Machine-learning estimates, not calculations

α-Al2O3, Ti_Al substitutional defect next to Be substituting for Al / ML-predicted HSE06 (remark: shallow levels aren't counted) / location of ε(0/-1) above the valence band edge 4.63 eV
silicon, nearest-neighbour configuration of the Co_i defect and one Se atom in place of a host Si atom / ML-predicted HSE06 (remark: shallow levels aren't counted) / location of ε(+1/0) above the valence band edge 1.02 eV
Ge-I, Be substituting for Ge paired with Ag at a site normally held by Ge at nearest-neighbour distance / ML-estimated HSE06 (remark: shallow levels aren't counted) / 0/-1 ionization level above the VBM 0.09 eV
HfZrO4 [Pc], empty Zr lattice site as a nearest neighbour of substitutional Ge on the Zr site, an ordered alloy / ML-predicted HSE06 (remark: shallow levels aren't counted) / energy of the -2/-4 transition above the valence band top 1.94 eV